Surrogate-model predictions

1. Ba(110) in contact with CaF2(111) (fluorite structure): surrogate r2SCAN+rVV10 (remark: this method failed a lab check: a work of adhesion's change between two substrates) ideal work of separation (W_sep) 0.41 J m-2
2. Ir(001) on MoO3(100) (molybdite structure): surrogate r2SCAN+rVV10 (remark: this method failed a lab check: a work of adhesion's change between two substrates) ideal work of separation (W_sep) 1.18 J m-2
3. Cmcm ScGe2(010) on R-3c Zr3O(10-11): surrogate r2SCAN+rVV10 separation work 3.54 J m-2
4. Im-3m Mo(110) covered by P6/mmm SrPd5(0001): surrogate r2SCAN+rVV10 separation work 4.89 J m-2
5. Fm-3m Fe3Si(100) on Fm-3m TaN(100): surrogate r2SCAN+rVV10 separation work 3.27 J m-2
6. Fm-3m Li2O(111) covered by P6_3/mmc Ti2GaN(0001): surrogate r2SCAN+rVV10 (remark: this method failed a lab check: work of separation) separation work 0.77 J m-2
7. P6_3/mmc ZrNi3(10-10) covered by P6_3/mmc AuSn(0001): surrogate r2SCAN+rVV10 separation work 2.85 J m-2
8. I4/mcm W2B(001) on I4/mmm Ca2ZnN2(001): surrogate r2SCAN+rVV10 (remark: this method failed a lab check: work of separation) separation work 2.44 J m-2
9. P6_3/mmc BaAgSb(10-10) covered by F-43m AlAs(110): surrogate r2SCAN+rVV10 separation work 0.64 J m-2
10. P-1 CaGe2O5(010) covered by Pm-3m SrTiO3(100): surrogate r2SCAN+rVV10 separation work 1.11 J m-2
11. Pm-3m CsCl(110) covered by Fm-3m Li2Se(110): surrogate r2SCAN+rVV10 separation work 0.43 J m-2
12. Pm-3n Nb3Sn(100) on Cmcm YSi(001): surrogate r2SCAN+rVV10 separation work 3.01 J m-2
13. Pnnm Pd2B(010) on I4/mmm Y2BiO2(001): surrogate r2SCAN+rVV10 separation work 2.7 J m-2
14. Fd-3m Y2Ti2O7(110) covered by I4_1md TaAs(001): surrogate r2SCAN+rVV10 (remark: this method failed a lab check: work of separation) separation work 1.7 J m-2
15. P63/mmc Ti(0001) on Pna21 CdP2(110): surrogate r2SCAN+rVV10 (remark: this method failed a lab check: work of separation) separation work 3.01 J m-2
16. P6/mmm BaAg5(11-21) on I4/mcm W5Si3(101): surrogate r2SCAN+rVV10 separation work 2.62 J m-2
17. Pnma NaMgF3(101) covered by I4_1md NbP(001): surrogate r2SCAN+rVV10 (remark: this method failed a lab check: work of separation) separation work 0.89 J m-2
18. I4/mcm Fe2B(001) covered by Im-3m Li(110): surrogate r2SCAN+rVV10 separation work 2.63 J m-2
19. P63/mmc CrSb(0001) on P-3m1 CaCd2Sb2(0001): surrogate r2SCAN+rVV10 (remark: this method failed a lab check: work of separation) separation work 1.25 J m-2
20. Fm-3m LaS(100) on P63/mmc Sr(10-11): surrogate r2SCAN+rVV10 separation work 0.89 J m-2
21. I-42d CuGaS2(101) covered by P6_222 NbSi2(10-10): surrogate r2SCAN+rVV10 (remark: this method failed a lab check: work of separation) separation work 1.76 J m-2
22. C2/c LiTa3O8(110) covered by Cmcm SrSn(010): surrogate r2SCAN+rVV10 (remark: this method failed a lab check: work of separation) separation work 0.97 J m-2
23. La(001) on LaAlO3(11−20) (rhombohedral perovskite structure): surrogate r2SCAN+rVV10 (remark: this method failed a lab check: a work of adhesion's change between two substrates) ideal work of separation (W_sep) 1.43 J m-2
24. P6_3mc MoN(10-11) covered by Pnma IrSi(010): surrogate r2SCAN+rVV10 separation work 3.19 J m-2